Estimates from a network trained on simulations for possibly hypothetical materials (not simulated directly)

ML-RPBE predicts that a (111)-oriented Pr<sub>2</sub>Pd<sub>6</sub>Mg surface in Fm-3m, cubic has a ΔE_OH* (RPBE) of -0.75 eV. ML-r²SCAN+rVV10 predicts that CuAu(101)/MgSiN<sub>2</sub>(100) (remark: this method failed a lab check) has a work of interfacial separation per unit area of 1.69 J m-2.